Compound, Space group, Functional, Remark, Result
glassy 78.6B2O3–21.4GeO2 (mol%), -, ML-r2SCAN+rVV10, a learned potential made the glass, ρ 2.15 g cm⁻³
Rb6Gd2Nb2As4O19, Pnma, ML-DD-RSH-CAM with spin-orbit coupling, -, estimated VBM–CBM gap 5.84 eV